Estimates, from a fitted model

compound | ML-estimated melting point [kelvin]
CuNS2 580
NiRe2K5I12Cl3 720
RbAg 580
In2NaTe3Br 840
CaKF3 fluoroperovskite (space group Pm-3m) 1400
LaCs3F6 1200
Hg3SrSe2Br4 770
I2O7 460
Pt7Sn 1700
Au3Ga 830
SnEu 1500
Cd2Ge 710
Rb3SbS3 910
monoclinic SnMgO3 (space group C2/c) 2200
ScIO 1700
Sr4SiP4 1700
HfRh2 2100
SBr2 (space group Pna21) 330
Li4Ca3Ge2N6 1500
Mo5B3 2700
As41P8 800
orthorhombic MgTmNaTe3 (space group Cmcm) 1300
Pb2In3Se2 700
PbCu6Y12 1200
Y4Ge3 1900
SOF2 160
ReKS4 870
CaLiH3 1000
Eu0.06Y1.94O3 (space group Ia-3) 2600
IrSn4Gd 1400
TbTeBr 1500
TlEu 1300